Machine-learning estimates, not calculations

When CuScO2(10-10) on top of CuInTe2(103) is calculated with ML-r2SCAN+rVV10, the separation work is 0.71 J m⁻².
When P21/m TaSe3(001) on F-43m ZnSe(110) is calculated with ML-r2SCAN+rVV10 (remark: this method failed a lab check: work of separation), the separation work is 0.28 J m⁻².